Q: What does ML-r²SCAN give for Ag2Cu3Ga (C2/c)?
A: The unscreened plasma energy of free electrons is 7.1 eV.

Task: estimate the ML-r2SCAN+rVV10 and r2SCAN result for ordered Mg0.75Cd0.25Se (Pmn2_1).
Answer: largest longitudinal g 128 mV m/N

Task: estimate the ML-optB86b-vdW result for CaSnSe2 (Cmcm).
Answer: density 4.9 g/cm³

Task: estimate the ML-r²SCAN result for Sr3AlN3 (P2_1/c).
Answer: estimated gap slope with log volume -6.1 eV